Surrogate-model predictions

HfZrO4 [Pc], Li on Hf's site next to interstitial Be, an ordered alloy by ML-HSE06 hybrid DFT (remark: shallow levels aren't counted) → (+/2+) CTL above the VBM 0.68 eV
polar orthorhombic HfO₂ [Pca2₁, no. 29], substitutional Cd impurity at the Hf site neighboring a substitutional Ti impurity at the Hf site by surrogate HSE06 hybrid DFT (remark: shallow levels aren't counted) → (−/0) CTL above the VBM 1.12 eV
α-Al₂O₃, substitutional B impurity at the Al site neighboring a substitutional Y impurity at the Al site by ML-HSE06 hybrid DFT (remark: shallow levels aren't counted) → (4−/2−) CTL above the VBM 8.03 eV
baddeleyite (ZrO₂), substitutional Ba impurity at the Zr site neighboring a substitutional S impurity at the O site by surrogate HSE06 hybrid DFT (remark: shallow levels aren't counted) → (2−/0) CTL above the VBM 2.55 eV